Estimated by a model fitted to DFT

Formula	Functional	Remark	Work of separation [J m-2]
W(110) on K-ended KMgF3(001) (cubic perovskite structure)	ML-estimated r2SCAN+rVV10	this method failed a lab check: a work of adhesion's change between two substrates	0.3
BaBr₂(100) on KHgF₃(100)	ML-estimated r2SCAN+rVV10	-	1.1
Rb₂O(111) on KErS₂(0001)	ML-estimated r2SCAN+rVV10	-	0.6
Pbcn FeAl3Si2(001) on Fm-3m TaN(100)	ML-estimated r2SCAN+rVV10	-	2.7
SrGa₄(112) on Pt₂Si(100)	ML-estimated r2SCAN+rVV10	-	2.2
ZrTe(10-11) on Hf₅Ge₃(0001)	ML-estimated r2SCAN+rVV10	-	2.4
Ru(0001) on Ac(111)	ML-estimated r2SCAN+rVV10	-	3.3
F-43m GaAs(100) on Fm-3m K2Te(110)	ML-estimated r2SCAN+rVV10	-	0.7
ScTe(10-10) on Os(10-10)	ML-estimated r2SCAN+rVV10	-	2.1
MgSiN₂(100) on KO(010)	ML-estimated r2SCAN+rVV10	-	0.7
Sn(100) on HfGe₂(010)	ML-estimated r2SCAN+rVV10	-	1.7
Ti(10-10) on Mo(110)	ML-estimated r2SCAN+rVV10	-	5.6
PdHg(101) on CuMnAs(001)	ML-estimated r2SCAN+rVV10	-	2.6
KNO₃(11-20) on HfS₂(0001)	ML-estimated r2SCAN+rVV10	-	0.2
HfGeO₄(001)–Cu₃Au(111) interface	ML-estimated r2SCAN+rVV10	this method failed a lab check: a work of adhesion's change between two substrates	0.8
HfSi₂(111)–Cd(0001) interface	ML-estimated r2SCAN+rVV10	this method has passed no lab check, and failed one on pairs that react	1.3
Ni₃P(100) on Au(110)	ML-estimated r2SCAN+rVV10	-	2.7
PdAs₂(110) on Mo(110)	ML-estimated r2SCAN+rVV10	-	3.4
AlF₃(10−10)–W(110) interface	ML-estimated r2SCAN+rVV10	this method failed a lab check: a work of adhesion's change between two substrates	0.9
Au(111) on LuMg(111)	ML-estimated r2SCAN+rVV10	-	3.6
P42/mnm MgH2(101) on Pnma GeS(100)	ML-estimated r2SCAN+rVV10	-	0.4
body-centered cubic W(110) on CsAgO(110)	ML-estimated r2SCAN+rVV10	this method failed a lab check: work of separation	0.7
Nb₄O₅(100) on HfN(100)	ML-estimated r2SCAN+rVV10	-	3.3
LiAlO₂(100)–Ca(001) interface	ML-estimated r2SCAN+rVV10	this method failed a lab check: a work of adhesion's change between two substrates	0.5